Machine-learning estimates, not calculations

At the estimated r2SCAN+rVV10 level, P-6m2 WN(0001) on R-3m B(11-20) (remark: this method failed a lab check: work of separation) shows a work of separation of 4.4 J/m².